Q: What does ML-r2SCAN with HSE06 band edges give for a vacant Be site in RuBe2H6 [C2/m] (remark: further charges may be stable)?
A: The (0/1+) thermodynamic transition level above the valence band edge is 1.18 eV.

Task: estimate the ML-DD-RSH-CAM result for Cu on the Sn site in CdSnSbP [Cc] (remark: further charges may be stable).
Answer: (0/1+) thermodynamic transition level above the valence band edge 0.01 eV

Task: estimate the ML-HSE06 hybrid DFT result for Ir on the Sr site in SrB2C2 [Pm] (remark: further charges may be stable).
Answer: (0/1+) thermodynamic transition level above the valence band edge 0.31 eV

Task: estimate the ML-r2SCAN+rVV10 with HSE06 band edges result for a Cs antisite on the Na site in Cs6Na3GaSb4 [P6_3/mmc] (remark: further charges may be stable).
Answer: (0/1+) thermodynamic transition level above the valence band edge 0.16 eV

Task: estimate the ML-DD-RSH-CAM result for Se on the Br site in Cu3P4S3Br3 [Pnma] (remark: further charges may be stable).
Answer: (0/1+) thermodynamic transition level above the valence band edge 0.51 eV

Task: estimate the ML-r2SCAN+rVV10 with HSE06 band edges result for Cr on the Sc site in ScPSe3S [P-1] (remark: further charges may be stable).
Answer: (0/1+) thermodynamic transition level above the valence band edge 0.30 eV

Task: estimate the ML-DD-RSH-CAM result for a vacant O site in MgMoO4 (magnesium molybdate) [Cmcm] (remark: further charges may be stable).
Answer: (0/1+) thermodynamic transition level above the valence band edge 4.99 eV

Task: estimate the ML-r2SCAN+rVV10 with HSE06 band edges result for P on the Te site in BaTe3 (barium tritelluride) [P-42_1m] (remark: further charges may be stable).
Answer: (0/1+) thermodynamic transition level above the valence band edge 0.21 eV

Task: estimate the ML-r2SCAN+rVV10 with HSE06 band edges result for a S self-interstitial in GeS2 (germanium disulfide) [P-3m1] (remark: further charges may be stable).
Answer: (0/1+) thermodynamic transition level above the valence band edge 0.82 eV

Task: estimate the ML-DD-RSH-CAM result for S vacancy in BiPS4 [Ibca] (remark: further charges may be stable).
Answer: (0/1+) thermodynamic transition level above the valence band edge 1.54 eV

Task: estimate the ML-DD-RSH-CAM result for Se on P's site in In2AsP [P-4m2] (remark: further charges may be stable).
Answer: (0/1+) thermodynamic transition level above the valence band edge 0.93 eV

Q: What does ML-r2SCAN with HSE06 band edges give for vanadium on the Ta site in RbTaO3 (rubidium tantalate) [C2/m] (remark: further charges may be stable)?
A: The (0/1+) thermodynamic transition level above the valence band edge is 1.28 eV.